At the ML-r2SCAN with HSE06 band edges level, P on C's site in C11H12N4S2 in P-1 (remark: further charges may be stable) shows a (0/1+) charge transition level above the VBM of 1.1 eV. At the ML-r2SCAN+rVV10 level, a film of Ni(001) on Mo-ended Mo₃Si(110) (remark: this method failed a lab check) shows an interfacial work of separation of 4.8 J/m2. According to ML-r2SCAN, ZrPSeS6 in R3 has an electronic part of the relative permittivity at the r²SCAN level of 5.9. According to ML-r2SCAN with hybrid band edges, amorphous Ti0.8P0.2O2.1 on monolayer WS2 (remark: a learned potential made the glass; this method failed a lab check) has an electron tunneling barrier of 0.2 eV. According to ML-r2SCAN+rVV10, a film of Al(111) on Ti-ended Ti₃SiC₂(0001) (remark: this method failed a lab check) has an interfacial work of separation of 3.8 J/m2. According to ML-r2SCAN, Ca2Ti6Al3Sb in P-1 has an ωp of 1.5 eV. At the ML-HSE06 level, Na2CaNpCl8 in P2/m shows an estimated Eg of 3.1 eV. According to ML-r2SCAN+rVV10, rhombohedral SrCu(0001) surface in R3̄m, no. 166 has a vacuum work function of 3.0 eV. According to ML-r2SCAN, orthorhombic Rb₂ZrO₃ in Cmcm, no. 63 has a formation enthalpy of -2.7 eV per atom. At the ML-r2SCAN+rVV10 level, trigonal Ca₂In₂O₅ in P3̄m1, no. 164 (remark: without LO-TO splitting) shows an ω_max(Γ) of 655 cm⁻¹. According to ML-HSE06, cubic ordered Hg₀.₁₂₅Cd₀.₈₇₅Te(110) surface in F4̄3m, no. 216 (from the bulk band edges) has an ionization energy of 5.7 eV. At the ML-r2SCAN level, triclinic Mg₂BeO₃(111) surface in P1̄, no. 2 shows an ionization energy of 5.4 eV.